Compound  Symmetry  Case  Method  Remark  Result
Ba6Se7  P-3m1, no. 164  temperature: 300  ML-r2SCAN+rVV10  -  directionally averaged lattice thermal conductivity κl at 300 K for a monoisotopic composition (Peierls–Boltzmann equation, r2SCAN) 2.07 W/mK
amorphous Si70P14Ti12Mg4 oxide  -  -  ML-r2SCAN+rVV10  a learned potential made the glass  Young's modulus E 62 GPa
LaCrAs2O8  P-3, no. 147  -  ML-HSE  -  high-frequency relative permittivity 3.54
Tl2Mn2O7  Fd-3m, no. 227  (110) facet  ML-r²SCAN  -  E_vac − E_VBM 6.14 eV
InAs0.3125P0.6875–In0.125Al0.875Sb heterointerface, pseudomorphic on InAs(001)  -  -  ML-HSE06+SOC  this method failed a lab check  valence band offset (InAs0.3125P0.6875 relative to In0.125Al0.875Sb) -0.50 eV
RhCo5Mn5S14  F-43m, no. 216  -  ML-r²SCAN  -  bulk elastic modulus 80 GPa
Ac6TlCuO2  P-3m1  (10-11) surface  ML-r²SCAN  -  surface formation energy 0.69 J/m²
V2Bi4LiKO12  P1, no. 1  -  ML-G0W0 with spin-orbit coupling  -  predicted bandgap 4.20 eV
Ru2MgLi3  P4/mmm, no. 123  Mg–Li exchange defect, charge: 0  ML-r²SCAN  -  swap energy ΔE_swap for two nearby atoms 0.15 eV
β-Al0.25In0.5Ga1.25O3–β-Al1.25In0.5Ga0.25O3 heterointerface, pseudomorphic on β-In0.5Ga1.5O3(−201)  -  -  an ML model of a dielectric-dependent hybrid+SOC  this method failed a lab check  valence band offset (β-Al0.25In0.5Ga1.25O3 relative to β-Al1.25In0.5Ga0.25O3) 0.30 eV
Fm-3m Co2MnSi (110)/Amm2 barium titanate (100) interface  -  -  ML-r2SCAN+rVV10 with HSE06 band edges  this method failed a lab check  φBn 0.45 eV
Be2ZnBaO4  P-62c, no. 190  -  ML-r²SCAN  -  high-frequency relative permittivity 3.46
Ba2Pt4GePb3  P-4m2, no. 115  -  ML-r²SCAN  -  intraband plasma frequency 3.99 eV
strontium zincate  Pnma, no. 62  O-site N (N_O), in the growth that favours it most  ML-r2SCAN with HSE06 band edges  further charges may be stable  formation energy with the Fermi level at midgap 2.33 eV
Ti2B3  Cmcm  -  ML-r2SCAN+rVV10  -  bulk elastic modulus 247 GPa
Pm-3m ZrRh3 (111)/Fm-3m lithium telluride (111) interface  -  -  ML-r2SCAN+rVV10 with HSE06 band edges  this method failed a lab check  φBn 0.84 eV